Learned estimates of DFT results for possibly hypothetical materials (not first-principles results):

With ML-r²SCAN, we obtain for the a-HfO2–crystalline Ru3W interface, interfacial oxygen 7 nm⁻² (remark: a learned potential made the glass) a unrelaxed work of separation of 2.05 J/m².

With ML-r²SCAN, we obtain for NdBi3O6 (space group R3) a hole mass of 2.28 m_e.

With ML-r2SCAN+rVV10, we obtain for face-centered cubic Au(111) on top of α-Al(100) (remark: this method failed a lab check) a work of separation of 2.81 J/m².

Calculations on orthorhombic V6Ni5 (space group #72) with ML-r²SCAN (remark: without LO-TO splitting) yield a highest zone-center phonon of 342 cm-1.

Calculations on Cr12H14N2O2 (space group P-1) with ML-HSE06 yield a predicted band gap of 1.89 eV.

With ML-r2SCAN+rVV10 with HSE06 band edges, we obtain for half-Heusler TmNiSb(100) on cubic ZnGa2O4(100) (remark: 4f levels left out) a valence offset (film less substrate) of 4.05 eV.

With ML-r2SCAN+rVV10, we obtain for monoclinic Bi10H7Br5Ti2 (space group #9) a hole mass of 1.71 m_e.

Calculations on MgCdZnO3 (space group P3m1) with ML-r²SCAN yield an electron effective mass of 0.233 m_e.

Calculations on a (111) slab of cubic Pd5Se8 (space group #216) with ML-BEEF-vdW, on RPBE's structures yield an adsorption energy of CO by BEEF-vdW of -0.96 eV.

Calculations on a rubidium-on-fluorine antisite (Rb_F) in rhombohedral RbNa2BiF6 (space group #146) with ML-DD-RSH-CAM (remark: further charges may be stable) yield a transition level above valence band (+1/0) of 5.45 eV.

With ML-r²SCAN, we obtain for Al0.5B0.29Zr0.21O1.49N0.08 glass (remark: a learned potential made the glass) a static dielectric constant of 9.9.

Calculations on monoclinic HfSnGe3F12 (space group #12) with ML-r2SCAN+rVV10 yield a formation energy of -2.78 eV/atom.

Calculations on monoclinic Ba3Sr3As16 (space group #5) with ML-r2SCAN and r2SCAN+rVV10 yield a static dielectric constant of 17.4.

Calculations on MgS0.875Se0.125/ZnS0.25Se0.0625Te0.6875 on Hg0.375Cd0.625S(001) with ML-HSE06+SOC (remark: this method failed a lab check) yield a hole barrier from the first layer into the second of -1.90 eV.

Calculations on amorphous Si69Sc20Mg11 oxynitride with 15% N with ML-r²SCAN (remark: a learned potential made the glass) yield a formation energy of -2.74 eV/atom.

With ML-HSE06, we obtain for monoclinic C2H16B9N (space group #4) an electronic permittivity of 2.70.